Estimates, from a fitted model

Columns: ML-estimated static dielectric constant ε_s; ML-estimated fundamental gap [eV]; ML-estimated energy of formation [eV/atom]
Mg₁.₇Zn₀.₃Ge 21.8 0.64 -0.32
Na₃GaAs₀.₁Sb₁.₉ 15.7 0.82 -0.43
SrP₂F₁₂ 4.18 11.02 -3.12
AlS 8.7 2.64 -1.22
Y₀.₈₂VAs₀.₁₈O₄ 11.3 3.44 -2.97
Cd3IrS5 15.3 1.54 -0.58
Al₃B₂F₁₅ 4.39 11.28 -3.60
GdZrO₆P 14.2 5.95 -3.45
Ca₀.₄₂Ba₀.₅₈MnO₃ 28.6 1.91 -2.57
RbI₃ 6.6 1.69 -0.86
Ba₂NbInNd₀.₀₀₁₁La₀.₀₃₄₉O₆.₀₅ (Fm-3m) 30.3 3.67 -2.95
Na₄NdNb₃O₁₁ 23.1 4.09 -2.83
Sc₂S₄O₁₁ 7.5 5.08 -2.10
Mg2ZrV2O9 10.2 3.14 -2.91
Gd₂AlYO₆ 17.0 6.22 -3.79
Ba₄MnO₆ (R-3c) 18.4 1.79 -2.73
Sm₀.₉₂Gd₀.₀₈I₃ 9.7 2.73 -1.63
La₂MgZrO₆ 25.9 5.20 -3.68
Sr₃ZnSb₂O₉ 17.1 4.16 -2.46
La₂Sn₂SeS₄ 37.7 1.39 -1.55
LiSbZnO₄ 10.5 3.78 -1.90
La₂Zr₂SnO₉ 22.9 4.60 -3.45
Rb₀.₄K₁.₆PtBr₄ 5.6 1.83 -1.36
ZrTaAlSe6 (P42/mnm) 31.2 0.85 -1.10